Estimated by a model fitted to DFT

With ML-predicted r2SCAN, we obtain for interstitial Zr diffusion in SiC (P63mc) (4H, charge +2) a migration barrier of 2.34 eV.